Compound; Space group; Method; Remark; Result
V3Sn on top of indium arsenide (001); -; ML-r2SCAN with HSE06 band edges; this method failed a lab check; Schottky barrier height for holes 0.59 eV
Y5AlTe5; C2/m; ML-r2SCAN+rVV10; -; DOS at EF 0.139 per eV per atom
SrGa2O4 (strontium gallate); No. 62; ML-r2SCAN; -; tensile modulus 226 GPa
Tl3Os2OCl10; No. 139; ML-r2SCAN+rVV10; -; predicted SOC-corrected band gap 0.07 eV